Ag(001) on CoSi(001) (FeSi structure); ML-r2SCAN+rVV10 (remark: this method failed a lab check); separation work 2.2 J m⁻²
AgMg(110) on Ca-ended CaSnO3(010) (orthorhombic perovskite structure); ML-r2SCAN+rVV10 (remark: this method failed a lab check); separation work 0.9 J m⁻²
K(110)/LiF(001) (rock salt structure); ML-r2SCAN+rVV10 (remark: this method failed a lab check); separation work 0.2 J m⁻²
Pt<sub>3</sub>Sn(111)/WO<sub>3</sub>(001) (monoclinic tungsten trioxide structure); ML-r2SCAN+rVV10 (remark: this method failed a lab check); separation work 0.6 J m⁻²
Mg(0001)/Al<sub>2</sub>SiO<sub>5</sub>(101) (andalusite structure); ML-r2SCAN+rVV10 (remark: this method failed a lab check); separation work 0.7 J m⁻²
Ag(001) on Nb2C(01−11) (anti-CdI2 structure); ML-r2SCAN+rVV10 (remark: this method failed a lab check); separation work 2.5 J m⁻²
Au(001)/LaScO<sub>3</sub>(001) (orthorhombic perovskite structure); ML-r2SCAN+rVV10 (remark: this method failed a lab check); separation work 1.0 J m⁻²
Ca(001)/MgO(110) (rock salt structure); ML-r2SCAN+rVV10 (remark: this method failed a lab check); separation work 1.7 J m⁻²
Rh(001)/B-ended TaB<sub>2</sub>(0001) (aluminium diboride structure); ML-r2SCAN+rVV10 (remark: this method failed a lab check); separation work 5.0 J m⁻²
Ru(0001) on VSi2(11−21) (C40 structure); ML-r2SCAN+rVV10 (remark: this method failed a lab check); separation work 4.8 J m⁻²
Ni(001)/TaC(001) (rock salt structure); ML-r2SCAN+rVV10 (remark: this method failed a lab check); separation work 3.6 J m⁻²
Au(001) on AlF3(11−20) (rhombohedral trifluoride structure); ML-r2SCAN+rVV10 (remark: this method failed a lab check); separation work 0.3 J m⁻²